Estimates for ideal, clean interfaces

Crystal, Theory, Remark, Result
LaSn₃(100) [Pm3̄m] deposited on Xe(110) [Fm3̄m], ML-predicted r²SCAN+rVV10, this method failed a lab check: work of separation, ideal work of separation (W_sep) 0.16 J m-2
P63/mmc Mg(10-10) on R-3c Ni3C(01-12), ML-predicted r²SCAN+rVV10, -, ideal work of separation (W_sep) 3.14 J m-2
Cu₃TaTe₄(110) [P4̄3m] deposited on AgLaOS(102) [P4/nmm], ML-predicted r²SCAN+rVV10, -, ideal work of separation (W_sep) 0.66 J m-2
Fm-3m NbC(100) on P63/mmc BaAgP(10-10), ML-predicted r²SCAN+rVV10, this method failed a lab check: work of separation, ideal work of separation (W_sep) 0.88 J m-2
Pd₃Sn(110) [Pm3̄m] deposited on CuInS₂(110) [I4̄2d], ML-predicted r²SCAN+rVV10, this method failed a lab check: work of separation, ideal work of separation (W_sep) 1.88 J m-2
MoC(101̄0) [P6̄m2] deposited on CoSn₂(110) [I4/mcm], ML-predicted r²SCAN+rVV10, -, ideal work of separation (W_sep) 2.65 J m-2
CdSe(111)A [F4̄3m] deposited on MgTiO₃(0001) [R3̄], ML-predicted r²SCAN+rVV10, -, ideal work of separation (W_sep) 0.59 J m-2
Cmcm ZrSi2(010) on Pm-3m YbHg(110), ML-predicted r²SCAN+rVV10, -, ideal work of separation (W_sep) 2.37 J m-2
P-4m2 Si3Ge(112) [diamond structure (110)] on R-3 CaSnO3(10-14), ML-predicted r²SCAN+rVV10, -, ideal work of separation (W_sep) 2.16 J m-2
film of Al(111) on Nb₂C(011̄2), ML-predicted r²SCAN+rVV10, "this method has passed no lab check, and failed one on pairs that react", separation work 3.27 J m-2
Ca₃BiN(110) [Pm3̄m] deposited on IrF₃(101̄4) [R3̄c], ML-predicted r²SCAN+rVV10, -, ideal work of separation (W_sep) 3.19 J m-2
PaAs₂(001) [P4/nmm] deposited on LaRu₂(111) [Fd3̄m], ML-predicted r²SCAN+rVV10, -, ideal work of separation (W_sep) 1.99 J m-2